A fitted model's guesses for real and hypothetical materials (not first-principles results)

gallium arsenide (110) covered by ScRh was studied in ML-DFT-r2SCAN, where its interface energy equals 0.49 J/m².

Within ML-DFT-r2SCAN, aluminum nitride (000-1) covered by NbPt2 is found to have an interface energy of 2.37 J/m².

Ga2AsP(110) covered by NbIr3 was studied in ML-DFT-r2SCAN, where its interface energy equals 1.04 J/m².

Within ML-DFT-r2SCAN, gallium arsenide (110) covered by gadolinium diboride is found to have an interface energy of 0.07 J/m².

Within ML-DFT-r2SCAN, 3C-SiC(110) covered by ErAu2 is found to have an interface energy of 2.24 J/m².

silicon(001) covered by tantalum hemicarbide, with Al segregation was studied in ML-DFT-r2SCAN, where its interface energy equals 1.26 J/m².

Within ML-DFT-r2SCAN, YIn3 on Ga2AsSb(110) is found to have an interface energy of 0.29 J/m².

Ag3In on AlGaN2(0001) was studied in ML-DFT-r2SCAN, where its interface energy equals 1.30 J/m².

aluminum nitride (10-10) covered by ScIn3 was studied in ML-DFT-r2SCAN, where its interface energy equals 1.48 J/m².

YNi5 on InGaAs2(110) was studied in ML-DFT-r2SCAN, where its interface energy equals 0.11 J/m².

cadmium sulfide (10-10) covered by Er5Si3 was studied in ML-DFT-r2SCAN, where its interface energy equals -1.85 J/m².

boron arsenide (001) covered by triiron silicide was studied in ML-DFT-r2SCAN, where its interface energy equals 2.11 J/m².

Within ML-DFT-r2SCAN, boron phosphide (110) covered by Ti3Pt5 is found to have an interface energy of 1.63 J/m².

Hf2Au on Ge(001) was studied in ML-DFT-r2SCAN, where its interface energy equals 0.35 J/m².

In2AsP(110) covered by dimolybdenum carbide was studied in ML-DFT-r2SCAN, where its interface energy equals 1.49 J/m².

Within ML-DFT-r2SCAN, AlGaAs2(001) covered by VNi3 is found to have an interface energy of 0.99 J/m².

gallium phosphide (001) covered by nitinol was studied in ML-DFT-r2SCAN, where its interface energy equals -0.23 J/m².

Within ML-DFT-r2SCAN, V3Rh on Si(110), with segregated La is found to have an interface energy of 0.03 J/m².

Within ML-DFT-r2SCAN, boron phosphide (110) covered by YPb2 is found to have an interface energy of 0.88 J/m².

Within ML-DFT-r2SCAN, gallium arsenide (001) covered by PdIn is found to have an interface energy of 0.90 J/m².

SiGe(001) covered by tungsten digermanide was studied in ML-DFT-r2SCAN, where its interface energy equals 1.18 J/m².

N-terminated diamond(111) covered by SrVO3 was studied in ML-DFT-r2SCAN, where its interface energy equals 2.70 J/m².

Within ML-DFT-r2SCAN, gallium antimonide (001) covered by ScNi is found to have an interface energy of -0.14 J/m².

gallium phosphide (001) covered by Rh2Sn was studied in ML-DFT-r2SCAN, where its interface energy equals 0.51 J/m².

Within ML-DFT-r2SCAN, cadmium telluride (110) covered by molybdenum mononitride is found to have an interface energy of -2.03 J/m².

Within ML-DFT-r2SCAN, gallium nitride (0001) covered by WIr3 is found to have an interface energy of 1.91 J/m².

AlGaAs2(110) covered by Ti3Rh5 was studied in ML-DFT-r2SCAN, where its interface energy equals 0.76 J/m².

Within ML-DFT-r2SCAN, β-Ga2O3(-201) covered by Zr5Si3 is found to have an interface energy of -2.82 J/m².

Within ML-DFT-r2SCAN, silicon(111) covered by yttrium dicarbide is found to have an interface energy of 0.11 J/m².

Within ML-DFT-r2SCAN, aluminum antimonide (110) covered by sodium is found to have an interface energy of -0.96 J/m².

Within ML-DFT-r2SCAN, SiGe(001) covered by Hf5Ge3 is found to have an interface energy of 0.81 J/m².

Within ML-DFT-r2SCAN, aluminum phosphide (110) covered by calcium is found to have an interface energy of -1.82 J/m².